Estimates for ideal, clean interfaces

Within ML-r2SCAN+rVV10, C2/m NbTe2(10-1) on P4/nmm ZrS(001) is found to have a work of separation per unit area of 0.56 J m-2.
a film of Ag(100) on Bi₂O₂Se(101) was studied in ML-r2SCAN+rVV10 (remark: this method failed a lab check: work of separation), where its work of separation per unit area equals 0.82 J m-2.